Estimated by a model fitted to DFT

- polar orthorhombic HfO2 (Pca21), defect pair of a vacancy on the O sublattice and a N dopant on an O site: ML-HSE06 binding energy (positive if they attract) (N_O(+1) + v_O(+2) → N_O–v_O(+3)) 0.34 eV